Crystal	Symmetry	Method	Result
Ba3Pd4Sn4	Immm	ML-r2SCAN	volume 27.4 Å³/atom
SbNi₂Al₉	I4₁/amd	ML-r2SCAN	width of the hyperbolic frequency range 0.000 eV
Sc₄Ti₄AuN₆	Amm2	ML-r2SCAN	C11 377 GPa
Ta₂PtGa₃	R3̄m	ML-r2SCAN	absorptive part of the interband relative permittivity at 2 eV 20.0